Estimated by a model fitted to DFT

BiNbO4(010) covered by InBi(102)
functional: ML-estimated r2SCAN+rVV10
remark: this method failed a lab check: work of separation
work of separation: 0.51 J m-2

Ti(0001) coating on NaCl(001)
functional: ML-estimated r2SCAN+rVV10
remark: this method failed a lab check: a work of adhesion's change between two substrates
work of separation: 0.55 J m-2

AlInN2(010) [wurtzite (10-10)] covered by IrGe(011)
functional: ML-estimated r2SCAN+rVV10
remark: this method failed a lab check: work of separation
work of separation: 2.3 J m-2

ZrTe3(001) covered by Fe(110)
functional: ML-estimated r2SCAN+rVV10
work of separation: 1.67 J m-2

Fm-3m BaO(100) on P4/nmm NdSF(001)
functional: ML-estimated r2SCAN+rVV10
work of separation: 0.68 J m-2

Rb2PtCl6(110) covered by LaMg(100)
functional: ML-estimated r2SCAN+rVV10
remark: this method failed a lab check: work of separation
work of separation: 2.86 J m-2

ZrH2(101) covered by Zr(10-11)
functional: ML-estimated r2SCAN+rVV10
work of separation: 2.88 J m-2

RbN3(100) covered by CaAg(010)
functional: ML-estimated r2SCAN+rVV10
remark: this method failed a lab check: work of separation
work of separation: 0.75 J m-2

ZnTe(110) covered by BaZrO3(100)
functional: ML-estimated r2SCAN+rVV10
work of separation: 0.5 J m-2

SiGe(110) covered by Rh(100)
functional: ML-estimated r2SCAN+rVV10
remark: this method failed a lab check: work of separation
work of separation: 4.88 J m-2

La4Ti3O12(0001) covered by ScAl3(100)
functional: ML-estimated r2SCAN+rVV10
remark: this method failed a lab check: work of separation
work of separation: 1.2 J m-2

Fd-3m Ge(110) on Cmc21 Ge2ON2(110)
functional: ML-estimated r2SCAN+rVV10
work of separation: 1.57 J m-2

Fd-3m HfW2(100) on Fddd BaAu2P4(001)
functional: ML-estimated r2SCAN+rVV10
remark: this method failed a lab check: work of separation
work of separation: 4.36 J m-2

Al(100) covered by YZn(100)
functional: ML-estimated r2SCAN+rVV10
work of separation: 2.52 J m-2

P-3m1 SnSe2(0001) on Fm-3m K2O(111)
functional: ML-estimated r2SCAN+rVV10
work of separation: 0.45 J m-2

Pd(001) coating on Al-terminated Ti2AlN(0001)
functional: ML-estimated r2SCAN+rVV10
remark: this method has passed no lab check, and failed one on pairs that react
work of separation: 5.06 J m-2

P42/mnm Ti2N(110) on Cmcm BaPd(010)
functional: ML-estimated r2SCAN+rVV10
work of separation: 1.64 J m-2

MgCN2(01-12) covered by Pd2Si(10-10)
functional: ML-estimated r2SCAN+rVV10
remark: this method failed a lab check: work of separation
work of separation: 0.61 J m-2

P42/mnm CoGa3(100) on Fm-3m SnF3(100)
functional: ML-estimated r2SCAN+rVV10
remark: this method failed a lab check: work of separation
work of separation: 0.75 J m-2

Pm-3m LaZn(110) on Fm-3m TbAs(100)
functional: ML-estimated r2SCAN+rVV10
work of separation: 1.7 J m-2

Bi2O2Se(103) covered by CoAl(110)
functional: ML-estimated r2SCAN+rVV10
remark: this method failed a lab check: work of separation
work of separation: 1.55 J m-2

Ti2O(0001) covered by NbPd3(001)
functional: ML-estimated r2SCAN+rVV10
work of separation: 5.11 J m-2

hexagonal MoTe2(0001) covered by Cu3Au(100)
functional: ML-estimated r2SCAN+rVV10
remark: this method failed a lab check: work of separation
work of separation: 1.15 J m-2

K2PtS2(011) covered by ZrTe5(010)
functional: ML-estimated r2SCAN+rVV10
remark: this method failed a lab check: work of separation
work of separation: 0.28 J m-2

Ni3Sn4(20-1) covered by NbSb2(10-1)
functional: ML-estimated r2SCAN+rVV10
work of separation: 1.36 J m-2

SrO(100) covered by Na(100)
functional: ML-estimated r2SCAN+rVV10
remark: this method failed a lab check: work of separation
work of separation: 0.37 J m-2

ScPd3(110) covered by Bi(01-12)
functional: ML-estimated r2SCAN+rVV10
work of separation: 2.16 J m-2

cubic C(100) covered by NiSi(001)
functional: ML-estimated r2SCAN+rVV10
remark: this method failed a lab check: work of separation
work of separation: 3.43 J m-2

Sr(001) coating on Ta2C(0001)
functional: ML-estimated r2SCAN+rVV10
remark: this method has passed no lab check, and failed one on pairs that react
work of separation: 1.87 J m-2

CaMgC2O6(10-11) covered by monoclinic MoO2(10-1)
functional: ML-estimated r2SCAN+rVV10
remark: this method failed a lab check: work of separation
work of separation: 0.64 J m-2

Fd-3m HfW2(100) on Pmc21 InGaN2(010) [wurtzite (10-10)]
functional: ML-estimated r2SCAN+rVV10
remark: this method failed a lab check: work of separation
work of separation: 3.95 J m-2

P4mm PbTiO3(100) on Pnma LaCrO3(100)
functional: ML-estimated r2SCAN+rVV10
work of separation: 1.91 J m-2